Rough figures, taken from calculations and perturbed at random.

For migration of the Hf interstitial in zinc-blende BN (F-43m, charge state +4), the migration barrier (in all three dimensions) at the approximate r²SCAN level of theory is 4.37 eV.
The conduction offset (film less substrate) for Fddd RuAl2(101) on Pmc21 AlGaN2(100) [wurtzite (11-20)], according to approximate r2SCAN+rVV10 with HSE06 band edges, is about -1.5 eV.
At the approximate HSE06 level, the binding energy (positive if they attract) (between neutral defects) for H(i)–Al(Mg) in rock-salt MgO is 2.89 eV.
Approximate r²SCAN migration barrier (in all three dimensions) for migration of the Sb interstitial in bixbyite In2O3 (Ia-3, charge state +5) (remark: In r2SCAN a form with the displaced host atom further from the guest, or the host further rearranged, lies up to 1.4 eV below the lowest compact form): about 1.73 eV.
Property: transition level below conduction band (+1/0); system: a Ta(Hf) center in HfO4Zr (Pc, chemically ordered alloy); approximate HSE06 value: about 0.59 eV.
Method: approximate HSE06; property: transition level above valence band (0/-1); structure: an Ag(Cd) center in cubic CdTe; value: 0.2 eV.
As for the interface of In0.5Al0.5As grown on (001) In0.5Ga0.5As, the valence band offset (In0.5Al0.5As less In0.5Ga0.5As) with approximate r²SCAN comes out at -0.1 eV.
In approximate HSE06, the metastable transition level above valence band (+6/+5) associated with N(O)–Al(Si) in zircon-type HfO4Si (remark: Al_Si–N_O(+6) has rearranged away from the named sites; Al_Si–N_O(+6) may not be converged) is about 1.0 eV.
What does approximate r²SCAN give for the binding energy (positive if they attract) (Si_Ga(+1) + F_i(-1) → Si_Ga–F_i(0)) of F(i)–Si(Ga) in GaInO4Zn (P2/m, chemically ordered alloy) (remark: Si_Ga–F_i(0) can rearrange into a lower defect; Si_Ga–F_i can rearrange into a lower defect; F_i can rearrange into a lower defect)? about 0.04 eV.
